# Output of a DFT surrogate (not calculations)

[ML-HSE06 with spin–orbit coupling] interface of Zn₀.₄₃₇₅Mg₀.₅₆₂₅S₀.₈₇₅Te₀.₁₂₅ with Al₀.₃₁₂₅Ga₀.₆₈₇₅As₀.₇₅Sb₀.₂₅, (001) orientation, at the in-plane lattice constant of InP (remark: this method failed a lab check): valence-band offset (Zn₀.₄₃₇₅Mg₀.₅₆₂₅S₀.₈₇₅Te₀.₁₂₅ minus Al₀.₃₁₂₅Ga₀.₆₈₇₅As₀.₇₅Sb₀.₂₅) = -1.40 eV
[ML-HSE06 with spin–orbit coupling] interface of InAs with CdSSe (Se fraction 0.9375), (001) orientation, at the in-plane lattice constant of InAs₀.₆₂₅P₀.₃₇₅ (remark: this method failed a lab check): valence-band offset (InAs minus CdS₀.₀₆₂₅Se₀.₉₃₇₅) = 0.81 eV
[ML-HSE06 with spin–orbit coupling] In0.5Al0.5As0.6875Sb0.3125/In0.375Ga0.625As0.5625Sb0.4375 on GaAs0.3125Sb0.6875(001) (remark: this method failed a lab check): valence-band offset (In₀.₅Al₀.₅As₀.₆₈₇₅Sb₀.₃₁₂₅ minus In₀.₃₇₅Ga₀.₆₂₅As₀.₅₆₂₅Sb₀.₄₃₇₅) = -0.30 eV
[ML-HSE06 with spin–orbit coupling] interface of ZnCdSe (Zn fraction 0.5625) with GaAs, (001) orientation, at the in-plane lattice constant of Zn₀.₈₇₅Cd₀.₁₂₅Se (remark: this method failed a lab check): valence-band offset (Zn₀.₅₆₂₅Cd₀.₄₃₇₅Se minus GaAs) = -0.81 eV
[ML-HSE06 with spin–orbit coupling] interface of SiGe (Ge fraction 0.5) with Zn₀.₅₆₂₅Cd₀.₄₃₇₅S₀.₉₃₇₅Te₀.₀₆₂₅, (110) orientation, at the in-plane lattice constant of Al₀.₈₇₅Ga₀.₁₂₅As (remark: this method failed a lab check): valence-band offset (Si₀.₅Ge₀.₅ minus Zn₀.₅₆₂₅Cd₀.₄₃₇₅S₀.₉₃₇₅Te₀.₀₆₂₅) = 1.45 eV
[ML-HSE06 with spin–orbit coupling] In0.375Ga0.625Sb/Hg0.5625Cd0.4375S on ZnTe(001) (remark: this method failed a lab check): valence-band offset (In₀.₃₇₅Ga₀.₆₂₅Sb minus Hg₀.₅₆₂₅Cd₀.₄₃₇₅S) = 1.39 eV
[ML-HSE06 with spin–orbit coupling] interface of AlGaAs (Al fraction 0.875) with InP, (110) orientation, at the in-plane lattice constant of AlP (remark: this method failed a lab check): valence-band offset (Al₀.₈₇₅Ga₀.₁₂₅As minus InP) = -0.24 eV
[ML-HSE06 with spin–orbit coupling] interface of InGaSb (In fraction 0.3125) with In₀.₇₅Al₀.₂₅As₀.₅₆₂₅Sb₀.₄₃₇₅, (110) orientation, at the in-plane lattice constant of Al₀.₈₇₅Ga₀.₁₂₅Sb (remark: this method failed a lab check): valence-band offset (In₀.₃₁₂₅Ga₀.₆₈₇₅Sb minus In₀.₇₅Al₀.₂₅As₀.₅₆₂₅Sb₀.₄₃₇₅) = 0.46 eV
[ML-HSE06 with spin–orbit coupling] interface of InGaP (In fraction 0.625) with AlAsSb (Sb fraction 0.25), (001) orientation, at the in-plane lattice constant of GaP₀.₇₅Sb₀.₂₅ (remark: this method failed a lab check): valence-band offset (In₀.₆₂₅Ga₀.₃₇₅P minus AlAs₀.₇₅Sb₀.₂₅) = -0.39 eV
[ML-HSE06 with spin–orbit coupling] Hg0.0625Zn0.1875Mg0.75S0.625Te0.375/Hg0.5Cd0.5S on InP(001) (remark: this method failed a lab check): valence-band offset (Hg₀.₀₆₂₅Zn₀.₁₈₇₅Mg₀.₇₅S₀.₆₂₅Te₀.₃₇₅ minus Hg₀.₅Cd₀.₅S) = 0.37 eV
[ML-HSE06 with spin–orbit coupling] interface of AlAsP (P fraction 0.8125) with GaAsP (P fraction 0.4375), (001) orientation, at the in-plane lattice constant of GaAs (remark: this method failed a lab check): valence-band offset (AlAs₀.₁₈₇₅P₀.₈₁₂₅ minus GaAs₀.₅₆₂₅P₀.₄₃₇₅) = -0.71 eV
[ML-HSE06 with spin–orbit coupling] interface of InGaN (In fraction 0.125) with ZnO, (0001) orientation, at the in-plane lattice constant of Al₀.₈₁₂₅Ga₀.₁₈₇₅N (remark: this method failed a lab check): valence-band offset (In₀.₁₂₅Ga₀.₈₇₅N minus ZnO) = 0.07 eV
[ML-HSE06 with spin–orbit coupling] interface of In₀.₂₅Ga₀.₇₅As₀.₈₁₂₅P₀.₁₈₇₅ with Ge, (001) orientation, at the in-plane lattice constant of InP (remark: this method failed a lab check): valence-band offset (In₀.₂₅Ga₀.₇₅As₀.₈₁₂₅P₀.₁₈₇₅ minus Ge) = -0.58 eV
[ML-HSE06 with spin–orbit coupling] Hg0.6875Cd0.0625Mg0.25S0.875Se0.125/GaSb0.9375N0.0625 on GaAs(001) (remark: this method failed a lab check): valence-band offset (Hg₀.₆₈₇₅Cd₀.₀₆₂₅Mg₀.₂₅S₀.₈₇₅Se₀.₁₂₅ minus GaSb₀.₉₃₇₅N₀.₀₆₂₅) = -1.69 eV
[ML-HSE06 with spin–orbit coupling] Si/In0.25Al0.75As on GaAs(001) (remark: this method failed a lab check): valence-band offset (Si minus In₀.₂₅Al₀.₇₅As) = 0.18 eV
[ML-HSE06 with spin–orbit coupling] interface of Si with AlAsP (P fraction 0.4375), (001) orientation, at the in-plane lattice constant of Si₀.₅Ge₀.₅ (remark: this method failed a lab check): valence-band offset (Si minus AlAs₀.₅₆₂₅P₀.₄₃₇₅) = 0.49 eV